Learned estimates of DFT results for possibly hypothetical materials (not simulated directly)

With ML-RPBE, we obtain for the (01-1) surface of CoVO4 (P-1) a DFT (RPBE) adsorption energy for N* of 2.4 eV. Calculations on Co$_{13}$Ni$_2$(1 1 $\bar{2}$) surface (P$\bar{1}$, triclinic) with ML-r2SCAN yield a r²SCAN ΔE$_{ads}$(O) of -0.4 eV. Calculations on the (010) surface of CaPtIn2 (Cmcm) with ML-RPBE yield a DFT (RPBE) adsorption energy for H* of 0.1 eV. Calculations on Mn$_2$Pt$_3$(1 1 0) surface (I4/mmm, tetragonal) with ML-RPBE yield a DFT (RPBE) adsorption energy for O* of 0.4 eV. With ML-RPBE, we obtain for C$_5$Ti$_4$Y(10$\bar{1}$1) surface (R$\bar{3}$m, rhombohedral) a DFT (RPBE) adsorption energy for O* of -1.5 eV. Calculations on InRhV$_2$(10$\bar{1}$2) surface (P6$_3$/mmc, hexagonal) with an ML model of the study of adsorption in HSE06 (starting from r2SCAN's structures) yield a CO adsorption energy (HSE06) of -2.1 eV. With ML-RPBE, we obtain for BiLaSi(0 1 0) surface (Cmcm, orthorhombic) a DFT (RPBE) adsorption energy for N* of 0.2 eV. Calculations on Ca$_2$ScZn$_3$(1 1 0) surface (Cmmm, orthorhombic) with ML-r2SCAN yield a DFT-r2SCAN CO adsorption energy of -1.6 eV. With ML-RPBE, we obtain for Ta$_5$Te$_2$(1 0 1) surface (I4/mmm, tetragonal) an adsorption energy of OH calculated with the RPBE functional of -1.4 eV. Calculations on Si$_2$TiZr(1 2 0) surface (Pmn2$_1$, orthorhombic) with ML-r2SCAN yield a r²SCAN ΔE$_{ads}$(H) of -0.3 eV. With ML-BEEF-vdW, on RPBE's structures, we obtain for In$_9$Pd$_2$Sr$_3$(0 1 1) surface (Immm, orthorhombic) a BEEF-vdW hydrogen adsorption energy E$_{ads}$ of 0.0 eV. Calculations on PPt$_8$Te$_7$(1 0 0) surface (P$\bar{4}$m2, tetragonal) with ML-RPBE yield a DFT (RPBE) adsorption energy for C* of 3.5 eV. Calculations on AlCo$_4$Ti(2 1 1) surface (F$\bar{4}$3m, cubic) with ML-r2SCAN yield a DFT-r2SCAN CO adsorption energy of -2.3 eV. Calculations on Au$_4$SnZn(1 0 $\bar{1}$) surface (P2/m, monoclinic) with an ML model of the study of adsorption in HSE06+D4 (starting from r2SCAN's structures) yield an E$_{ads}$ of OH (HSE06+D4) of 0.3 eV. With ML-RPBE, we obtain for AlGe$_2$Na$_4$P$_8$(1 0 0) surface (Ama2, orthorhombic) a DFT (RPBE) adsorption energy for N* of 0.9 eV. With ML-RPBE, we obtain for dicopper trioxide(01$\bar{1}$2) surface (R$\bar{3}$c, rhombohedral) an adsorption energy of OOH calculated with the RPBE functional of 4.3 eV. With ML-RPBE, we obtain for BiCo$_2$GaO$_5$(0 1 0) surface (Aem2, orthorhombic) a DFT (RPBE) adsorption energy for O* of 1.9 eV. With ML-BEEF-vdW, on RPBE's structures, we obtain for the (113) surface of CaSmPt2 (Amm2) a BEEF-vdW hydrogen adsorption energy E$_{ads}$ of -0.4 eV. Calculations on CaIr$_2$Pd$_2$(1 1 0) surface (Fddd, orthorhombic) with an ML model of the study of adsorption in HSE06+D4 (starting from r2SCAN's structures) yield an adsorption energy ΔE_S calculated with HSE06+D4 of -2.6 eV. Calculations on the (110) surface of Mn8Co (I4/mmm) with ML-RPBE yield a DFT (RPBE) adsorption energy for Cl* of -1.5 eV. With ML-RPBE, we obtain for Ir$_9$V$_2$Zn(0 0 1) surface (P4/mmm, tetragonal) a DFT (RPBE) adsorption energy for H* of -0.4 eV. Calculations on the (121) surface of Sr3Sc4Sn4 (Immm) with ML-RPBE yield a DFT (RPBE) adsorption energy for N* of -2.1 eV. Calculations on Al$_{24}$Ga$_{15}$La$_9$Tb$_6$Tl$_{16}$(1 1 3) surface (C2, monoclinic) with ML-r2SCAN yield a r²SCAN ΔE$_{ads}$(F) of -2.2 eV. With ML-RPBE, we obtain for the (10-1) surface of InMo2O6 (C2/m) an adsorption energy of OH calculated with the RPBE functional of -0.2 eV. With an ML model of the study of adsorption in HSE06 (starting from r2SCAN's structures), we obtain for titanium monoboride(1 0 1) surface (I$\bar{4}$, tetragonal) a HSE06 ΔE$_{ads}$(F) of -2.6 eV. With an ML model of the study of adsorption in HSE06 (starting from r2SCAN's structures), we obtain for the (100) surface of CaZrMo3O12 (Pna21) a HSE06 ΔE$_{ads}$(H) of 0.2 eV. With ML-r2SCAN, we obtain for Pb$_3$Se$_{19}$W$_{15}$(1 0 $\bar{1}$) surface (P2$_1$/m, monoclinic) a r²SCAN ΔE$_{ads}$(H) of 0.2 eV. Calculations on MnNbNi$_2$ScSn$_2$(1 0 0) surface (P2$_1$/m, monoclinic) with ML-r2SCAN yield a r²SCAN ΔE$_{ads}$(H) of -0.7 eV. With ML-RPBE, we obtain for the (001) surface of YCuGe2 (P21/m) a DFT (RPBE) adsorption energy for N* of 0.2 eV. Calculations on the (103) surface of YbPd2Al5 (Immm) with an ML model of the study of adsorption in HSE06 (starting from r2SCAN's structures) yield a HSE06 ΔE$_{ads}$(O) of -2.0 eV. With ML-RPBE, we obtain for Cu$_{12}$Nb$_6$V$_{11}$W$_8$(1 3 1) surface (F222, orthorhombic) an adsorption energy of HCOO calculated with the RPBE functional of -2.7 eV. With ML-BEEF-vdW, on RPBE's structures, we obtain for Cu$_2$Nb(0 0 1) surface (Immm, orthorhombic) a BEEF-vdW oxygen adsorption energy E$_{ads}$ of -1.2 eV.